Values estimated by a neural network for materials that may not exist (not calculations):

formula & method & interface energy per unit area [J m⁻²] \\
\hline
interface between BeAu and Ga2AsP (001) & ML-r2SCAN & 0.86 \\
interface between TaB2 and InGaAs2 (110) & ML-r2SCAN & 1.30 \\
interface between Hf2Ga3 and GaSb (100) & ML-r2SCAN & 0.96 \\
interface between V5Si3 and ZnSe (001) & ML-r2SCAN & 1.47 \\
interface between HfW2 and BP (001) & ML-r2SCAN & 1.17 \\
interface between LaSi and Ge (100) & ML-r2SCAN & -0.28 \\
interface between YPt2 and Si (110), with S segregation & ML-r2SCAN & -0.22 \\
interface between LaC2 and CdS (000-1) & ML-r2SCAN & -1.71 \\